Every entry in this file is a machine-learned estimate of what the listed functional would return, not a calculated or measured result. Some random noise has been added.

The entry for a Mo–vacancy defect pair (Mo_Cd–V_Te) in cubic cadmium(II) telluride records the ML-predicted hybrid DFT (HSE06) Eb for neutral defects (positive = bound) as 0.3 eV.
According to ML-predicted hybrid DFT (HSE06), the binding energy (positive if they attract) (between neutral defects) for In on B's site next to In on B's site in cubic BAs (F-43m) equals 0.36 eV.
The short answer is that the ML-predicted hybrid DFT (HSE06) pairing energy (neutral defects, energy released on pairing) for a pair made of Ga on the Si site and a N monovacancy in sinoite (disilicon dinitride oxide) is 3.55 eV.
Based on ML-predicted hybrid DFT (HSE06), the complex binding energy for neutral defects (energy released on pairing) for a S-for-O substitution neighboring the Zr interstitial in monoclinic HfO2 is estimated at 0.9 eV.
Note on the La-Hf pair (La<sub>Zn</sub>–Hf<sub>In</sub>) in InGaZnO<sub>4</sub> (P2/m, monoclinic, alloy in an ordered configuration): E<sub>b</sub> (neutral pair from neutral constituents, positive if bound) with ML-predicted hybrid DFT (HSE06) is about 0.0 eV.
In ML-predicted hybrid DFT (HSE06), the E_bind for neutral defects (energy cost of separating the pair) associated with the vanadium interstitial adjacent to substitutional niobium in diamond (C) is 2.80 eV.
The ML-predicted hybrid DFT (HSE06) data give the complex binding energy (neutral defects, positive if bound) for S on As's site next to interstitial S in zinc-blende AlAs (F-43m) as 1.35 eV.
For a pair made of Ni replacing Ce and Ru at an interstitial site in fluorite ceria, the binding energy of the complex (> 0 is attractive) for neutral pair from neutral constituents at the ML-predicted hybrid DFT (HSE06) level of theory is 3.1 eV.
ML-predicted hybrid DFT (HSE06) puts the complex binding energy (positive = bound) for neutral pair from neutral constituents for interstitial N next to interstitial Pt in α-Al2O3 (R-3c) at 5.94 eV.
Modelling an O-for-N substitution complexed with a N self-interstitial in β-Si3N4 with ML-predicted hybrid DFT (HSE06), one finds that the Eb for neutral defects (energy released on pairing) is about 3.76 eV.
